Surrogate-model predictions

1. 4H-SiC [No. 186], Sr substitutional on Si complexed with a Sc substitutional on C (Sr$_{\mathrm{Si}}$–Sc$_{\mathrm{C}}$): ML-estimated HSE (remark: shallow levels aren't counted) triple donor level (3+/2+) above E$_v$ 0.22 eV
2. C [No. 227], Au at a substitutional site complexed with As at a substitutional site (Au$_{\mathrm{C}}$–As$_{\mathrm{C}}$): ML-HSE (remark: shallow levels aren't counted) donor level (+/0) above E$_v$ 0.67 eV
3. rhombohedral LaAlO3 [R-3c], Re on La's site next to Si on Al's site: surrogate HSE (remark: shallow levels aren't counted) acceptor level (0/-) above E$_v$ 4.91 eV
4. Si-I, Mn interstitial defect complexed with a Fe interstitial defect (Mn$_{\mathrm{i}}$–Fe$_{\mathrm{i}}$): surrogate HSE (remark: shallow levels aren't counted) donor level (+/0) above E$_v$ 1.02 eV
5. rock salt MgO, N interstitial defect complexed with a Cu interstitial defect (N$_{\mathrm{i}}$–Cu$_{\mathrm{i}}$): surrogate HSE (remark: shallow levels aren't counted) transition level (4+/3+) above E$_v$ 0.37 eV
6. α-Al2O3 [R-3c], As on O's site next to F on O's site: ML-HSE (remark: shallow levels aren't counted) transition level (6+/5+) above E$_v$ 0.17 eV
7. w-AlN, native N interstitial complexed with a Ta substitutional on Al (N$_{\mathrm{i}}$–Ta$_{\mathrm{Al}}$): ML-HSE (remark: shallow levels aren't counted) triple donor level (3+/2+) above E$_v$ 0.15 eV
8. monoclinic HfO$_2$ [No. 14], vacancy on the Hf sublattice complexed with an In substitutional on Hf (V$_{\mathrm{Hf}}$–In$_{\mathrm{Hf}}$): surrogate HSE (remark: shallow levels aren't counted) donor level (+/0) above E$_v$ 0.66 eV
9. monoclinic ZrO$_2$, Mo substitutional on Zr complexed with a Mg substitutional on Zr (Mo$_{\mathrm{Zr}}$–Mg$_{\mathrm{Zr}}$): ML-predicted HSE (remark: shallow levels aren't counted) transition level (2+/0) above E$_v$ 0.97 eV
10. bixbyite In$_2$O$_3$, Cr interstitial defect complexed with a S substitutional on O (Cr$_{\mathrm{i}}$–S$_{\mathrm{O}}$): ML-predicted HSE (remark: shallow levels aren't counted) transition level (7+/5+) above E$_v$ 0.15 eV
11. β-Si$_3$N$_4$, Zr substitutional on Si complexed with a B substitutional on Si (Zr$_{\mathrm{Si}}$–B$_{\mathrm{Si}}$): surrogate HSE (remark: shallow levels aren't counted) double acceptor level (-/2-) above E$_v$ 4.94 eV
12. diamond-cubic Ge [No. 227], Li interstitial defect complexed with a Li interstitial defect (Li$_{\mathrm{i}}$–Li$_{\mathrm{i}}$): ML-HSE (remark: shallow levels aren't counted) transition level (2+/0) above E$_v$ 0.63 eV
13. wurtzite GaN, Mn interstitial defect complexed with a Hf substitutional on Ga (Mn$_{\mathrm{i}}$–Hf$_{\mathrm{Ga}}$): ML-predicted HSE (remark: shallow levels aren't counted) donor level (+/0) above E$_v$ 3.13 eV
14. tetragonal SrTiO$_3$, vanadium interstitial defect complexed with a Co interstitial defect: ML-estimated HSE (remark: shallow levels aren't counted) transition level (5+/4+) above E$_v$ 1.76 eV
15. h-BN [No. 194], Zr substitutional on B complexed with a Mg substitutional on B (Zr$_{\mathrm{B}}$–Mg$_{\mathrm{B}}$): ML-HSE (remark: shallow levels aren't counted) donor level (+/0) above E$_v$ 1.4 eV
16. ordered Hf$_{0.5}$Zr$_{0.5}$O$_2$ [No. 7], P substitutional on O complexed with a N substitutional on O (P$_{\mathrm{O}}$–N$_{\mathrm{O}}$), modeled as an ordered alloy: ML-estimated HSE (remark: shallow levels aren't counted) transition level (4+/2+) above E$_v$ 2.31 eV
17. CaF$_2$ [No. 225], Cl interstitial defect complexed with a N substitutional on F (Cl$_{\mathrm{i}}$–N$_{\mathrm{F}}$): ML-estimated HSE (remark: shallow levels aren't counted) triple acceptor level (2-/3-) above E$_v$ 5.9 eV
18. zinc-blende SiGe [F-43m], Pd on Si's site next to Re on Ge's site, an ordered alloy: ML-predicted HSE (remark: shallow levels aren't counted) acceptor level (0/-) above E$_v$ 0.88 eV
19. tetragonal SnO, Mn substitutional on Sn complexed with a C substitutional on Sn (Mn$_{\mathrm{Sn}}$–C$_{\mathrm{Sn}}$): surrogate HSE (remark: shallow levels aren't counted) donor level (+/0) above E$_v$ 0.44 eV
20. cubic InP [No. 216], vanadium interstitial defect complexed with a Cl interstitial defect: surrogate HSE (remark: shallow levels aren't counted) donor level (+/0) above E$_v$ 0.88 eV
21. rutile SnO$_2$, N substitutional on O complexed with a C substitutional on O (N$_{\mathrm{O}}$–C$_{\mathrm{O}}$): estimated HSE (remark: shallow levels aren't counted) transition level (3+/+) above E$_v$ 2.19 eV
22. Si$_2$N$_2$O [No. 36], Sn substitutional on Si complexed with a Ge substitutional on Si (Sn$_{\mathrm{Si}}$–Ge$_{\mathrm{Si}}$): surrogate HSE (remark: shallow levels aren't counted) transition level (0/2-) above E$_v$ 4.85 eV
23. low quartz (SiO$_2$), H interstitial defect complexed with a Li substitutional on Si (H$_{\mathrm{i}}$–Li$_{\mathrm{Si}}$): estimated HSE (remark: shallow levels aren't counted) double acceptor level (-/2-) above E$_v$ 3.72 eV
24. InGaZnO$_4$ [No. 10], native O interstitial complexed with a Lu substitutional on Ga (O$_{\mathrm{i}}$–Lu$_{\mathrm{Ga}}$), modeled as an ordered alloy: surrogate HSE (remark: shallow levels aren't counted) transition level (0/2-) above E$_v$ 2.58 eV
25. hexagonal La$_2$O$_3$ [No. 164], Na interstitial defect complexed with a vacancy on the La sublattice (Na$_{\mathrm{i}}$–V$_{\mathrm{La}}$): ML-estimated HSE (remark: shallow levels aren't counted) donor level (+/0) above E$_v$ 0.81 eV
26. 2H-MoS2 [P63/mmc], Mg on Mo's site next to a vacancy of Mo: surrogate HSE (remark: shallow levels aren't counted) double acceptor level (-/2-) above E$_v$ 0.77 eV
27. 3C-GaP, Cl interstitial defect complexed with a vacancy on the P sublattice (Cl$_{\mathrm{i}}$–V$_{\mathrm{P}}$): estimated HSE (remark: shallow levels aren't counted) double donor level (2+/+) above E$_v$ 0.71 eV
28. bixbyite Y$_2$O$_3$, Zr substitutional on Y complexed with a C substitutional on Y (Zr$_{\mathrm{Y}}$–C$_{\mathrm{Y}}$): ML-HSE (remark: shallow levels aren't counted) transition level (0/2-) above E$_v$ 4.41 eV
29. α-quartz GeO$_2$ [No. 152], H interstitial defect complexed with a H interstitial defect (H$_{\mathrm{i}}$–H$_{\mathrm{i}}$): estimated HSE (remark: shallow levels aren't counted) transition level (2+/0) above E$_v$ 3.14 eV
30. bixbyite Sc$_2$O$_3$, Si substitutional on Sc complexed with an As substitutional on Sc (Si$_{\mathrm{Sc}}$–As$_{\mathrm{Sc}}$): surrogate HSE (remark: shallow levels aren't counted) transition level (-/3-) above E$_v$ 5.06 eV